Hf₄AuGeN₂ (space group Pm, no. 6); ML-r2SCAN meta-GGA; ρλ 20.8 ×10⁻¹⁶ Ω m²
Ba2Au2Al6Ga3 (space group I4mm); ML-r2SCAN meta-GGA; ρλ 23.1 ×10⁻¹⁶ Ω m²
La3MgSb5 (space group P63/mcm); ML-r2SCAN meta-GGA; ρλ 26.5 ×10⁻¹⁶ Ω m²
FePt4Zn3 (space group Pmma); ML-r2SCAN meta-GGA; ρλ 16.6 ×10⁻¹⁶ Ω m²
YLaZr₂Sb₂ (space group I4mm, no. 107); ML-r2SCAN meta-GGA; ρλ 19.7 ×10⁻¹⁶ Ω m²
Ga₂NbIn (space group P4/mmm, no. 123); ML-r2SCAN meta-GGA; ρλ 19.4 ×10⁻¹⁶ Ω m²
TlCu₂InS₄ (space group R3̄m, no. 166); ML-r2SCAN meta-GGA; ρλ 66 ×10⁻¹⁶ Ω m²
TaNb₃Mo (space group P1̄, no. 2); ML-r2SCAN meta-GGA; ρλ 6.6 ×10⁻¹⁶ Ω m²
Cu₂₄SiGe₇Pd₃₂ (space group I4/mmm, no. 139); ML-r2SCAN meta-GGA; ρλ 15.5 ×10⁻¹⁶ Ω m²
Sc₃FeMg₂Ge₃ (space group P6̄2m, no. 189); ML-r2SCAN meta-GGA; ρλ 56.0 ×10⁻¹⁶ Ω m²
CaPt₇Ge₂ (space group I4/mmm, no. 139); ML-r2SCAN meta-GGA; ρλ 18.1 ×10⁻¹⁶ Ω m²
Y4ZrAs7 (space group Pm); ML-r2SCAN meta-GGA; ρλ 39.2 ×10⁻¹⁶ Ω m²